Predictions of a model fitted to DFT for real and hypothetical materials (not simulated directly).

Calculations on Ti4Zn3Si5 in P-6m2 with ML-r2SCAN yield a lowest plasmon frequency of 17.7 eV.
With ML-r2SCAN, we obtain for AlRu4Sb12 in Im-3 a lowest plasmon frequency of 17.1 eV.
With ML-r2SCAN, we obtain for AsGaZn in C2/m a lowest plasmon frequency of 15.0 eV.
With ML-r2SCAN, we obtain for B16NbSc7 in P6/mmm a lowest plasmon frequency of 20.3 eV.
Calculations on Ga4Sn2Sr in C2/c with ML-r2SCAN yield a lowest plasmon frequency of 12.9 eV.
With ML-r2SCAN, we obtain for Sc3Ag7Ge4 in C2/m a lowest plasmon frequency of 12.7 eV.
With ML-r2SCAN, we obtain for CoRhAuSi in F-43m a lowest plasmon frequency of 18.2 eV.
Calculations on Ag4Nb2P3PdZn7 in P3m1 with ML-r2SCAN yield a lowest plasmon frequency of 14.8 eV.
With ML-r2SCAN, we obtain for N15Sc10Ti4 in C2/m a lowest plasmon frequency of 1.1 eV.
With ML-r2SCAN+rVV10, we obtain for Ag2Pd3S3 in C2 a lowest plasmon frequency of 16.6 eV.
With ML-r2SCAN+rVV10, we obtain for Pu8Ga3Te4Ni in Ia-3d a lowest plasmon frequency of 14.1 eV.
With ML-r2SCAN+rVV10, we obtain for Ca2Sb2Te in I4/mmm a lowest plasmon frequency of 10.2 eV.
Calculations on Ca2InMg3 in R-3m with ML-r2SCAN yield a lowest plasmon frequency of 10.7 eV.
Calculations on Sr3Pd6Ga2 in Im-3m with ML-r2SCAN yield a lowest plasmon frequency of 9.4 eV.
Calculations on Ca3Ti7W4Zn5 in Cmm2 with ML-r2SCAN yield a lowest plasmon frequency of 14.6 eV.
Calculations on Au3BiSi in Pmn2_1 with ML-r2SCAN yield a lowest plasmon frequency of 11.6 eV.
Calculations on LaSr3Zn8 in R3m with ML-r2SCAN yield a lowest plasmon frequency of 11.2 eV.
With ML-r2SCAN, we obtain for Mn14Rh24ScU2Zn7 in P4/mmm a lowest plasmon frequency of 12.6 eV.
Calculations on Ir2Ni11Rh9Si6 in C2/m with ML-r2SCAN yield a lowest plasmon frequency of 20.7 eV.
With ML-r2SCAN, we obtain for FeSi5Y in P4/mmm a lowest plasmon frequency of 18.3 eV.
With ML-r2SCAN, we obtain for Ir4Ni3V2 in C2/m a lowest plasmon frequency of 16.3 eV.
Calculations on K4La3Pd4 in Immm with ML-r2SCAN yield a lowest plasmon frequency of 7.8 eV.
With ML-r2SCAN, we obtain for Al5Ir6Zr in Immm a lowest plasmon frequency of 21.7 eV.
Calculations on LiMn3V2 in P4/mmm with ML-r2SCAN yield a lowest plasmon frequency of 13.7 eV.